Properties predicted by machine learning for real and hypothetical materials (not simulated directly):

ML-r²SCAN+rVV10 run on Ca₄Ta₃In₂Bi₉ (Cmcm, #63) finished: predicted band gap = 0.00 eV
ML-DFT (r2SCAN) run on Li₂Lu₂Si₃O₁₀ (Fdd2, #43) finished: predicted band gap = 5.47 eV
ML-DFT (r2SCAN) run on Co₁₃Ir₂ (P-1, #2) finished: predicted band gap = 0.00 eV
ML-DFT (r2SCAN) run on K₇BaSr₇SiBi₁₅ (P-3m1, #164) finished: predicted band gap = 0.00 eV